A fitted model's guesses (not simulated directly):

[ML-DFT (r2SCAN)] MnSi13Ir21Pt2 (11-22) surface in P63mc: γ_surf = 2.09 J m-2
[ML-DFT (r2SCAN)] Mg in hcp Co at 900 K: free energy of grain boundary segregation = -0.45 eV
[ML-r²SCAN+rVV10] bilayer NbMnTe3 (remark: this method failed a lab check): ideal work of separation = 0.341 J m-2
[ML-DFT (r2SCAN)] amorphous Bi63Si37 oxide (remark: a learned potential made the glass): DC dielectric constant = 17.6
[ML-HSE06+SOC] AlSb0.6875As0.3125/AlSb0.8125As0.1875 heterostructure on GaSb(001) (remark: this method failed a lab check): conduction band offset Ec(second layer) − Ec(first layer) = 0.11 eV
[ML-r²SCAN+U] Li2CuV(P2O7)2 in P1: estimated energy band gap = 1.07 eV
[ML-DFT (r2SCAN)] (B,W)Ox-inserted amorphous SiO2/HfO2 (inserted cations: 75% B, 25% W) (remark: a learned potential made the glass; this method failed a lab check; the HfO2 is largely crystalline): change in threshold voltage = -0.197 V
[ML-hybrid DFT (HSE06)] Li3La3W2O12 in Cm: estimated energy band gap = 4.59 eV